Estimated by a model fitted to DFT

surrogate HSE06 predicts that Ptᵢ migration in rutile GeO₂ [P4₂/mnm] (q=0) has a migration barrier of 0.81 eV.

estimated r2SCAN predicts that Coᵢ migration in rutile SnO₂ [P4₂/mnm] (q=0) has a migration barrier of 0.24 eV.

ML-HSE06 gives Ta migration by the vacancy mechanism in AlAs [F-43m] (zinc-blende, on Al's site, paired with a vacancy of Al, charge -1) a migration barrier of 2.02 eV.

estimated r2SCAN predicts that K migration by the vacancy mechanism in BN [F-43m] (zinc-blende, on B's site, paired with a vacancy of B, charge -5) has a migration barrier of 3.52 eV.